# Properties predicted by machine learning for known or invented materials (not first-principles results)

When P21/m V2O5(001) on Cc Cu2GeS3(010), fit 2 is calculated with ML-r²SCAN+rVV10 with HSE06 band edges, the valence band lineup (V2O5 measured from Cu2GeS3) is -2.01 eV.
When a NdGaO3(100) [Pnma]/LaOCl(001) [P4/nmm] heterostructure, fit 2 is calculated with ML-r²SCAN+rVV10 with HSE06 band edges (remark: 4f levels left out), the valence band lineup (NdGaO3 measured from LaOCl) is -0.09 eV.
When a Gd3NbO7(010) [Cmcm]/HfZrO4(10-2) [P2_1] [ferroelectric hafnia (210)] heterostructure is calculated with ML-r²SCAN+rVV10 with HSE06 band edges (remark: 4f levels left out), the valence band lineup (Gd3NbO7 measured from HfZrO4) is 1.12 eV.
We ran ML-r²SCAN+rVV10 with HSE06 band edges on a RuTe2(100) [Pa-3]/CuInO2(01-12) [R-3m] heterostructure and found that its valence band lineup (RuTe2 measured from CuInO2) is 0.01 eV.
We ran ML-r²SCAN+rVV10 with HSE06 band edges on an AgCd2GaS4(010) [Pmn2_1]/Ca2Ge(100) [Pnma] heterostructure and found that its valence band lineup (AgCd2GaS4 measured from Ca2Ge) is -1.87 eV.
We ran ML-r²SCAN+rVV10 with HSE06 band edges on a Si(110) [Fd-3m]/Sm2O2S(0001) [P-3m1] heterostructure (remark: 4f levels left out) and found that its valence band lineup (Si measured from Sm2O2S) is 2.39 eV.
When a HfGeTe4(010) [Cmc2_1]/ScNiSb(110) [F-43m] heterostructure is calculated with ML-r²SCAN+rVV10 with HSE06 band edges, the valence band lineup (HfGeTe4 measured from ScNiSb) is -0.32 eV.
When a ZnSb2O6(100) [P4_2/mnm]/TiP2S6(110) [Fdd2] heterostructure is calculated with ML-r²SCAN+rVV10 with HSE06 band edges, the valence band lineup (ZnSb2O6 measured from TiP2S6) is -1.97 eV.
When a BN(0001) [P6_3/mmc]/MgTe(11-20) [P6_3mc] heterostructure, fit 4 is calculated with ML-r²SCAN+rVV10 with HSE06 band edges, the valence band lineup (BN measured from MgTe) is -0.92 eV.
When a LuN(100) [Fm-3m]/BaZrO3(110) [Pm-3m] heterostructure is calculated with ML-r²SCAN+rVV10 with HSE06 band edges, the valence band lineup (LuN measured from BaZrO3) is 2.85 eV.
We ran ML-r²SCAN+rVV10 with HSE06 band edges on a Zr2N2S(0001) [P6_3/mmc]/GaAs(111)B [F-43m] heterostructure and found that its valence band lineup (Zr2N2S measured from GaAs) is -1.01 eV.
We ran ML-r²SCAN+rVV10 with HSE06 band edges on an AlSb(110) [F-43m]/Cu2PbSiTe4(001) [I-42m] heterostructure and found that its valence band lineup (AlSb measured from Cu2PbSiTe4) is -0.14 eV.
We ran ML-r²SCAN+rVV10 with HSE06 band edges on a CaF2(110) [Fm-3m]/MgGeP2(001) [I-42d] heterostructure and found that its valence band lineup (CaF2 measured from MgGeP2) is -5.28 eV.
When a BaTe(100) [Fm-3m]/BN(0001) [P6_3/mmc] heterostructure is calculated with ML-r²SCAN+rVV10 with HSE06 band edges, the valence band lineup (BaTe measured from BN) is 2.43 eV.
We ran ML-r²SCAN+rVV10 with HSE06 band edges on a CrN(100) [Fm-3m]/BaCu2S2(001) [Pnma] heterostructure and found that its valence band lineup (CrN measured from BaCu2S2) is -0.22 eV.
We ran ML-r²SCAN+rVV10 with HSE06 band edges on a ScAlN2(010) [Pmc2_1] [wurtzite (10-10)]/CuGaSe2(110) [I-42d] heterostructure and found that its valence band lineup (ScAlN2 measured from CuGaSe2) is -1.33 eV.